Source of all values: a machine-learned model estimating the named method's output, not calculations or measurements. Some random noise has been added.

Property: interfacial segregation energy; system: Be substituting for Si at the interface of Si(110) with an overlayer of YPt2 (relaxed from COD 2310882) (remark: an idealized interface); ML-predicted r2SCAN value: about -1.98 eV.
The table lists the ML-predicted HSE06 binding energy (cost of moving the two defects far apart, all species neutral) for one W atom in an interstitial position and C substituting for N on neighbouring sites in bulk hexagonal BN as 3.75 eV.
Property: relaxed work of adhesion; system: the Ir(111)/monazite-type LaPO4(001) boundary decorated with 3.3 atoms of P per square nanometre (remark: not checked against measurements); ML-predicted r2SCAN value: 0.1 J/m2.
Question: For the As-on-Ge substitution paired with one vanadium atom in an interstitial position at nearest-neighbour distance in SiGe, ordered as zinc blende (the real alloy is random), what is the binding energy (neutral pair relative to its separate neutral parts, positive if bound) in ML-predicted HSE06? Answer: about 0.3 eV.
The ML-predicted r2SCAN number for the work of separation after relaxation of the Au(111)/V-ended SrVO3(001) (cubic perovskite structure) junction incorporating 10.3 P atoms per square nanometre (remark: not checked against measurements) is about 0.3 J/m2.
Modelling bulk hexagonal BN with P substituting for B sitting right next to the Sr_B substitutional defect with ML-predicted HSE06, one finds that the pairing energy (isolated neutral defects minus neutral pair, positive if bound) is 4.41 eV.
Property: energy of segregation (dopant at the optimal interface site minus dopant in the semiconductor); system: one Zn atom in an interstitial position at an interface site in the Hf5Si3 (Mn5Si3 type)/Ge(001) stack (remark: an idealized interface); ML-predicted r2SCAN value: -2.45 eV.
What does ML-predicted HSE06 give for the complex binding energy (sum of the two neutral formation energies minus that of the neutral pair) of one Cu atom in place of a host Ge atom with the vanadium interstitial as its nearest neighbour in germanium? 2.4 eV.
With the ML-predicted HSE06 functional, the neutral-state binding energy for the nearest-neighbour pair of a single Zn atom replacing Ca and an extra Ru atom between lattice sites in CaF2 works out to 2.9 eV.
If ML-predicted r2SCAN is used for an interstitial Ni atom at the Si(110) face beneath a layer of Ta (remark: an idealized interface), the resulting interfacial segregation energy is about -2.0 eV.
Density functional theory with ML-predicted r2SCAN+rVV10 puts the relaxed work of adhesion for the Sn(100)/ZrSiO4(101) (zircon structure) interface after the addition of N impurities at 5.7e14 cm⁻² (remark: this method failed a lab check: a work of adhesion's change between two substrates) at 1.5 J/m2.
The ML-predicted HSE06 number for the pairing energy (isolated neutral defects minus neutral pair, positive if bound) of a defect pair in SiGe (F-43m) with Ru occupying one Ge site next to the Si vacancy is about 1.7 eV.
Within the ML-predicted HSE06 approximation, the neutral-pair binding energy (positive when the pair is more stable than its separate neutral parts) for the Hf_i defect adjacent to P substituting for O in Sc2O3 (Ia-3) takes the value 4.3 eV.
